crystal	symmetry	method	position of the strongest infrared absorption band [1/cm]
RbAg2VS4	P4/mmm	ML-r²SCAN+rVV10 and r²SCAN	429
RaZr(AsO4)2	#111	ML-r2SCAN meta-GGA	765
CaRe2O4	#57	ML-r2SCAN meta-GGA	559
pyrochlore thulium stannate	-	ML-r2SCAN meta-GGA	397